Neither calculated nor measured, every value below is a machine-learned model's estimate of what the named method would find. Some random noise has been added.

Going by ML-predicted r2SCAN, the best-site segregation energy (interface minus semiconductor interior) for the Sn/SiGe(110) interface with P on a host lattice site (remark: an idealized interface) should be -1.1 eV.
Entry for the Pd_Si substitutional defect immediately neighbouring As at a site normally held by Ge in SiGe (remark: all defects neutral): ML-predicted HSE06 pairwise binding energy = 1.9 eV.
At the ML-predicted HSE06 level, the pair binding strength (energy by which the neutral pair lies below its separate neutral constituents) for the 1NN complex of an extra Pd atom between lattice sites with substitutional Nb in silicon is 1.6 eV.
Method: ML-predicted HSE06; property: pair binding energy; structure: Al2O3 (C2/m) containing a single Al interstitial and substitutional Cr on the Al site as nearest neighbours (remark: all defects neutral); value: 1.7 eV.
